# Predictions of a model fitted to DFT for possibly hypothetical materials

According to ML-r²SCAN, In7IrVO8 (F-43m, #216) has a static εr of 19.
At the ML-r²SCAN level, RbNaO (I4/mmm, #139) shows a static εr of 9.
According to ML-r2SCAN+U and HSE06, RaLa2ZnO5 (I4/mcm) has a static εr of 29.
According to ML-r2SCAN and r2SCAN+rVV10, SrAgAs (P63/mmc, #194) has a static εr of 23.
At the ML-r²SCAN level, Gd4Ti3O12 (R-3, #148) shows a static εr of 56.
At the ML-r2SCAN+U, with HSE06's ε∞ level, Cu3MoO5(SO4) (P1) shows a static εr of 9.
At the ML-r²SCAN level, InHf3N5 (P-1, #2) shows a static εr of 39.
At the ML-r2SCAN+rVV10 level, Bi2ZnO4 (P3m1, #156) shows a static εr of 29.
At the ML-r2SCAN+U and HSE06 level, ZrYTi2O6 (Pmc21, #26) shows a static εr of 21.
At the ML-r²SCAN level, Na2MgSiSe4 (C2, #5) shows a static εr of 10.
At the ML-r2SCAN+U and PBEsol+U level, Ca2Mn4Fe23O40 (R-3) shows a static εr of 24.
At the ML-r²SCAN level, Na2Sr2ZnGeS6 (Cc, #9) shows a static εr of 11.
According to ML-r²SCAN, CdAlAsSe (P3m1, #156) has a static εr of 10.
At the ML-r2SCAN+rVV10 level, K3Sn3AsS11 (P2/c, #13) shows a static εr of 10.
According to ML-r²SCAN, BaTiV2O8 (C2/m, #12) has a static εr of 21.
According to ML-r²SCAN, Sb3InO2S3 (Pnma, #62) has a static εr of 55.
At the ML-r2SCAN+U and HSE06 level, Mg3V4(PO4)6 (P-1) shows a static εr of 8.
According to ML-r2SCAN+U and HSE06, BiFeTeO6 (P312, #149) has a static εr of 27.
At the ML-r²SCAN level, Ca4Hf3SnO12 (P-1) shows a static εr of 24.
At the ML-r2SCAN and HSE06 level, Ba3SrTa2TeO12 (Cm, #8) shows a static εr of 28.
According to ML-r2SCAN+rVV10, with HSE06's ε∞, Sr4MnTe5 (I-4, #82) has a static εr of 9.
At the ML-r2SCAN and r2SCAN+rVV10 level, BaCrBeN2 (Cmc21) shows a static εr of 17.
According to ML-r²SCAN, CsGa3 (I-4m2) has a static εr of 33.
According to ML-r²SCAN, Ca3CdSe3S (Pm-3m, #221) has a static εr of 19.